Rough figures, taken from calculations and perturbed at random

4H-SiC, nearest-neighbor pair of a H interstitial and Sc substituting for Si by approximate HSE06 => Fermi-level-dependent binding energy at the valence band's top 1.48 eV
ferroelectric orthorhombic HfO2, nearest-neighbour pair of a vacant O site and Mg at a site normally held by Hf by approximate HSE06 => fixed-charge binding energy for Mg_Hf(-2) + v_O(+1) → Mg_Hf–v_O(-1) 0.77 eV
wurtzite GaN, Li on Ga's site next to Si on Ga's site by approximate HSE06 => charge-neutral pair binding energy 3.11 eV